Surrogate-model predictions

germanium, complex of an extra, interstitial Co atom and an extra, interstitial H atom by surrogate HSE06 -> pair binding energy (Co_i(+1) + H_i(-1) → Co_i–H_i(0)) 0.98 eV